Cs₂ScLuS₄ (P3̄m1) was studied in ML-r²SCAN+rVV10 shifted to the HSE06 gap, where its birefringence at 589 nm equals 0.088. Within ML-r2SCAN, CsRb₂Na₃B₂Te₆ (Pmmn) is found to have a mean phonon frequency of 148 cm-1. Within ML-HSEsol, AuGa₁₈Sb₅S₃₆ (Pm) is found to have a density of 3.95 g/cm³. K2CdAg4Se4 (Ibam) (at 300 K) was studied in ML-r2SCAN, where its lattice thermal conductivity in 100 nm grains equals 0.366 W/(m K).